{"compound": "(001)-oriented Co2InSc surface", "space_group": "P4/mmm, No. 123", "method": "ML-r²SCAN", "work function Φ [eV]": 4.19}
{"compound": "(112)-oriented AgPS surface", "space_group": "Pnma, No. 62", "method": "ML-r²SCAN", "work function Φ [eV]": 5.24}